Machine-learning estimates, not calculations

1. film of Zr (0001) on NiSi2 (110): surrogate r2SCAN+rVV10 (remark: this method has passed no lab check, and failed one on pairs that react) separation work 4.01 J/m²
2. Pm-3m TiRe(100) on Im-3m Mo(100): surrogate r2SCAN+rVV10 ideal work of separation (W_sep) 8.71 J/m²